To the reader: each result here is what a machine-learned model estimates the named functional would give, not a calculation or measurement. Some random noise has been added.

At the ML-predicted r²SCAN level, the interfacial segregation energy for Ru at an interstitial site at the buried interface of Ir-covered Si(100) (remark: an idealized interface) is -2.7 eV.
Going by ML-predicted HSE06, the E_bind (neutral defects, energy cost of separating the pair) for the (Fe_i–Zn_i) defect complex in Ge should be 1.54 eV.
ML-predicted r2SCAN+rVV10 interfacial work of separation (both surfaces relaxed, impurity retained by the one that binds it more strongly) for Ir(001) on Na₂O(111) with S at a dose of 5.8e14 cm^-2 between them (remark: this method failed a lab check: a work of adhesion's change between two substrates): 0.63 J/m^2.
The entry for one Te atom in place of a host Si atom at the buried interface of PtSi-covered SiGe(110) (remark: an idealized interface) records the ML-predicted r²SCAN segregation energy (minimum dopant energy over interface sites minus its energy within the semiconductor) as -2.0 eV.
For the Nb interstitial at the a-SiO₁.₂₂N₀.₅₂/Si(100) interface (remark: an idealized interface; a learned potential made the glass), ML-predicted r²SCAN gives the interfacial segregation energy (energy at the preferred interface site, taking the semiconductor interior as zero) as 0.1 eV.
With exchange and correlation described by ML-predicted HSE06, the binding energy (neutral defects, > 0 is attractive) for Ag at the Y position adjacent to Si at the O position in cubic yttrium sesquioxide (Ia-3, #206) is about 3.89 eV.
Here the E_bind for neutral defects (positive = bound) for a S–Cd defect pair (S_O–Cd_Ge) in rutile GeO₂ (P4₂/mnm) is given by ML-predicted HSE06 as 1.6 eV.
For a system consisting of a complex of a single Cr adatom and Zr substituting for Mo at nearest-neighbour separation in 1L-MoSe₂, the ML-predicted HSE06 binding energy (drop in energy from two distant neutral defects to one neutral pair) is 1.39 eV.
